Predictions of a model fitted to DFT for real and hypothetical materials

cubic Ca₄Au₃MgPb₄ (space group P4̄3m, #215) | ML-DFT-r2SCAN | Young's modulus 58 GPa
rhombohedral Mg₃Ga₂Te₆ (space group R3, #146) | ML-r²SCAN+rVV10 and r²SCAN | Frohlich constant for electrons 0.59
Sr(AsO3)2 (space group P212121) | ML-r²SCAN+rVV10 | second-order elastic constant C11 183 GPa
monoclinic SrCuOsO₅ (space group C2/c, #15) | ML-DFT-r2SCAN | F_vib including zero-point energy at 600 K -69 meV atom⁻¹
orthorhombic Y₆Bi₅Zn (space group Cmmm, #65) | ML-DFT-r2SCAN | imaginary part of the interband dielectric function at 3 eV 14.1
tetragonal RbCs₃(O₂)₄ (space group I4/mmm, #139) | ML-r²SCAN shifted to the HSE06 gap | birefringence at a wavelength of 589 nm 0.148
triclinic Ba₄SrCa₄Bi₂Sb₄ (space group P1̄, #2) | ML-r²SCAN+rVV10 shifted to the HSE06 gap | birefringence at a wavelength of 589 nm 0.31
monoclinic VAs₃O₁₀ (space group Cm, #8) | ML-DFT-r2SCAN | maximum phonon frequency 1039 cm⁻¹